Estimates for ideal, clean interfaces

Mo2N(101) [I41/amd]/Pd(100) [Fm-3m] interface; ML-estimated r²SCAN+rVV10; ideal work of separation (W_sep): 4.66 J m⁻²
TlErS2(0001) [R-3m]/Si(111) [Fd-3m] interface; ML-estimated r²SCAN+rVV10; ideal work of separation (W_sep): 0.73 J m⁻²
Pnma SrCO3(101) on Fm-3m LaN(100); ML-estimated r²SCAN+rVV10; ideal work of separation (W_sep): 0.69 J m⁻²
film of Li(110) on BaO-terminated BaTiO3(001); ML-estimated r²SCAN+rVV10 (remark: this method failed a lab check: a work of adhesion's change between two substrates); separation work: 0.52 J m⁻²
Ir3Ge7(100) [Im-3m]/KGa3(112) [I-4m2] interface; ML-estimated r²SCAN+rVV10 (remark: this method failed a lab check: work of separation); ideal work of separation (W_sep): 2.02 J m⁻²
Sr3SnO(110) [Pm-3m]/MgCu2(110) [Fd-3m] interface; ML-estimated r²SCAN+rVV10; ideal work of separation (W_sep): 1.58 J m⁻²
film of Ce(001) on polar orthorhombic hafnia-type ZrO2(110); ML-estimated r²SCAN+rVV10 (remark: this method failed a lab check: a work of adhesion's change between two substrates); separation work: 1.88 J m⁻²
film of Cd(0001) on CoSi2(110); ML-estimated r²SCAN+rVV10 (remark: this method has passed no lab check, and failed one on pairs that react); separation work: 1.68 J m⁻²